Machine-learning estimates, not calculations

crystal; functional; work of separation [J m⁻²]
PdGe(111) grown on NiAs(10-10); surrogate r2SCAN+rVV10; 1.7